Rough figures, taken from calculations and perturbed at random

* 4H-SiC, Ga-on-Si substitution paired with Cl on the C sublattice at nearest-neighbour distance: approximate HSE06 defect-pair binding energy for Cl_C(0) + Ga_Si(-1) → Cl_C–Ga_Si(-1) 0.75 eV
* zinc-blende GaAs, Se at a site normally held by As next to the Sn_Ga substitutional defect: approximate HSE06 binding energy associated with Se_As(+1) + Sn_Ga(+1) + 2 e⁻ → Se_As–Sn_Ga(0) -0.4 eV
* wurtzite GaN in P63mc, F_N-Mn_Ga complex: approximate HSE06 binding energy (positive if they attract) (F_N(+2) + Mn_Ga(-1) → F_N–Mn_Ga(+1)) 1.36 eV
* monoclinic HfO2, nearest-neighbour configuration of an extra H atom between lattice sites and a single Ca atom replacing Hf: approximate HSE06 binding energy associated with Ca_Hf(-2) + H_i(+1) → Ca_Hf–H_i(-1) 1.29 eV
* α-quartz SiO2, complex of the H_i defect and a vacant Si site at nearest-neighbour separation: approximate HSE06 binding energy for v_Si(0) + H_i(+1) → v_Si–H_i(+1) 2.08 eV
* α-Al2O3, Mg_Al substitutional defect in the first coordination shell of C occupying one O site: approximate HSE06 binding energy of the complex formed via C_O(-1) + Mg_Al(-1) → C_O–Mg_Al(-2) -1.17 eV
* β-Ga2O3 in C2/m, Li at a site normally held by Ga directly beside substitutional Ti on the Ga site: approximate HSE06 binding energy of the complex formed via Li_Ga(-2) + Ti_Ga(+1) → Li_Ga–Ti_Ga(-1) 1.06 eV
* zircon (ZrSiO4), F on O's site next to a vacancy of Si: approximate HSE06 (remark: F_O–v_Si(+1) can rearrange into a lower defect; the host may rearrange around F_O–v_Si(+1); F_O–v_Si can rearrange into a lower defect; v_Si(0) can rearrange into a lower defect; the host may rearrange around v_Si(0); v_Si can rearrange into a lower defect) pair binding energy (F_O(+1) + v_Si(0) → F_O–v_Si(+1)) 1.64 eV
* diamond cubic Si in Fd-3m, nearest-neighbor pair of a Ni atom at an interstitial site and In replacing a Si atom: approximate HSE06 neutral binding energy 0.68 eV
* wurtzite ZnO, complex of Cu replacing a Zn atom and a vacancy on the O site: approximate HSE06 pair binding energy for a Fermi level at the valence band's top 0.3 eV
* InGaZnO4 in P2/m, complex of Li in place of one Zn atom and a N_O substitution, an ordered alloy: approximate HSE06 (remark: N_O(+4) may not be converged) complex binding energy for total charge +3 1.13 eV
* monoclinic ZrO2, Ca_Zr-H_i pair: approximate HSE06 binding energy (positive if they attract) (Ca_Zr(-2) + H_i(-1) → Ca_Zr–H_i(-3)) -0.17 eV
* wurtzite AlN, complex of carbon on the nitrogen site and a zinc atom occupying an aluminum site: approximate HSE06 energy gain upon C_N(-1) + Zn_Al(-1) → C_N–Zn_Al(-2) -0.89 eV
* Hf0.5Zr0.5O2 in hafnia's polar orthorhombic form, with Hf and Zr in alternate (001) planes, one F atom in place of a host O atom paired with an empty Hf lattice site at nearest-neighbour distance: approximate HSE06 (remark: the host may rearrange around F_O–v_Hf(0); F_O–v_Hf can rearrange into a lower defect; v_Hf(0) can rearrange into a lower defect; the host may rearrange around v_Hf(0); v_Hf can rearrange into a lower defect) binding energy (positive if they attract) (between neutral defects) 4.39 eV
* zinc-blende GaP in F-43m, Mg_Ga-V_Ga complex: approximate HSE06 (remark: Mg_Ga–v_Ga can rearrange into a lower defect; v_Ga can rearrange into a lower defect) charge-conserving binding energy for Mg_Ga(-1) + v_Ga(-3) → Mg_Ga–v_Ga(-4) -1.16 eV
* diamond-cubic Ge, In substituting for Ge paired with N in place of one Ge atom: approximate HSE06 binding energy (Fermi level at the valence band's top) 1.1 eV
* CaF2 in Fm-3m, substitutional O on the F site paired with an empty Ca lattice site at nearest-neighbour distance: approximate HSE06 (remark: O_F–v_Ca can rearrange into a lower defect; the host may rearrange around O_F(+1); the host may rearrange around v_Ca(+1); a lower state of v_Ca(+1) may be missing) energy gain upon O_F(+1) + v_Ca(+1) → O_F–v_Ca(+2) 2.67 eV